Compound & Symmetry & Theory & Remark & Result \\
\hline
CaIr2Be2 & C2/m & ML-DFT (r2SCAN) & - & energy of formation -0.44 eV per atom \\
InSiNi$_7$Sb$_7$S$_{24}$ & Cc, monoclinic & ML-hybrid DFT (HSE06) & - & estimated band gap 1.51 eV \\
MnC10O2N8H8 & P-1 & ML-r²SCAN+rVV10 & - & energy of formation -0.04 eV per atom \\
NaMnPdO4 & Imma & ML-r²SCAN+U & without LO-TO splitting & top optical phonon 624 cm⁻¹ \\